Throughout this document, values are a machine-learned model's estimates of what the named functional would produce, not calculations or measurements. Some random noise has been added.

For the As_Si substitutional defect at the boundary between Si(111) and a film of CoSi (remark: an idealized interface), the energy of segregation (dopant at the optimal interface site minus dopant in the semiconductor) expected from ML-predicted r2SCAN is about -0.9 eV.
For a system consisting of Se occupying one Si site sitting between the CaGe film and the Si(001) surface (remark: an idealized interface), the ML-predicted r2SCAN segregation energy (minimum dopant energy over interface sites minus its energy within the semiconductor) is -2.8 eV.
In this work, the segregation energy (dopant energy at the best interface site minus that inside the semiconductor) for Zn at a site normally held by Si at the interface of Si(001) with an overlayer of amorphous Sc0.9Al0.1O1.5 (remark: an idealized interface; a learned potential made the glass) at the ML-predicted r2SCAN level is about -0.1 eV.
The ML-predicted r2SCAN functional places the segregation energy (energy change on moving the dopant from inside the semiconductor to its most stable interface site) for interstitial Mn at the plane of contact between amorphous Ho2Si2O7 and Si(001) (remark: an idealized interface; a learned potential made the glass) at -0.1 eV.
Method: ML-predicted r2SCAN; property: interfacial dopant segregation energy; structure: one Sn atom in place of a host Ge atom sitting between the V3Ge film and the Ge(110) surface (remark: an idealized interface); value: -0.4 eV.
The best-site segregation energy (interface minus semiconductor interior) for a single Mo interstitial located at the Ge(111)/Zr3Si2 (U3Si2 type) boundary (remark: an idealized interface), according to ML-predicted r2SCAN, is -3.1 eV.
Density functional theory with ML-predicted r2SCAN puts the interface segregation energy (referenced to the dopant inside the semiconductor, negative if the best interface site attracts it) for Au at an interstitial site placed at the Zr2Ag (relaxed from COD 1509570)-on-Ge(001) interface (remark: an idealized interface) at -3.12 eV.
With the ML-predicted r2SCAN functional, the best-site segregation energy for a single Ta interstitial sitting between the Rh2Ge (Co2Si type) film and the Si(001) surface (remark: an idealized interface) works out to -2.26 eV.
For reference, the ML-predicted r2SCAN minimum segregation energy (interface minus semiconductor interior, at the most favourable site) for an interface between VN (rock salt) and Si(110) containing the C interstitial (remark: an idealized interface) is -1.4 eV.
Question: For the ZrGe2/Ge(110) interface with Mg on the Ge sublattice (remark: an idealized interface), what is the dopant segregation energy in ML-predicted r2SCAN? Answer: -1.7 eV.
For a system consisting of N at an interstitial site at the junction of amorphous Ta0.9Nb0.1O2.5 and Si(001) (remark: an idealized interface; a learned potential made the glass), the ML-predicted r2SCAN segregation energy is -0.7 eV.
Here the minimum segregation energy (interface minus semiconductor interior, at the most favourable site) for an interstitial Mn atom at the boundary between SiGe(001) and a film of Os (remark: an idealized interface) is given by ML-predicted r2SCAN as about -2.2 eV.
Applied to an interstitial Ta atom at the SiGe(001) face beneath a layer of Pd (remark: an idealized interface), ML-predicted r2SCAN gives the dopant segregation energy (best interface site relative to the semiconductor interior, negative if the interface is preferred) as about -1.8 eV.
In the ML-predicted r2SCAN description of an interface between ScGa2 and Si(001) containing S on a host lattice site (remark: an idealized interface), the interface segregation energy (lowest-energy interface site minus semiconductor bulk site) is -2.8 eV.
Entry for the Cr interstitial at the SiGe(001) face beneath a layer of Be (hcp) (remark: an idealized interface): ML-predicted r2SCAN dopant segregation energy = -1.6 eV.
Within the ML-predicted r2SCAN approximation, the segregation energy (best interface site versus semiconductor bulk, negative values favour pile-up) for interstitial Ru in the interfacial region of PtGe/Si(111) (remark: an idealized interface) takes the value -1.7 eV.
For the solute segregation energy (energy with the dopant at its preferred interface site less that with it in the semiconductor) of one Nb atom in an interstitial position at the interface between LaRh3 and Si(111) (remark: an idealized interface), ML-predicted r2SCAN yields -2.0 eV.
For the YGe/SiGe(001) interface with the Hf interstitial (remark: an idealized interface), the best-site segregation energy (interface minus semiconductor interior) expected from ML-predicted r2SCAN is about -2.2 eV.
